Estimated by a model fitted to DFT

Within ML-estimated r2SCAN, I migration by the vacancy mechanism in Al2O3 [C2/m] (θ-phase, on O's site, paired with a vacancy of O, charge +1) is found to have a migration barrier of 4.27 eV. Within ML-r2SCAN, Mg migration by the interstitial mechanism in ZrO2 [P42/nmc] (tetragonal, charge +2) is found to have a migration barrier of 2.09 eV. Within surrogate r2SCAN, migration of the C interstitial in α-quartz GeO2 (+2 charge state) is found to have a migration barrier of 1.19 eV.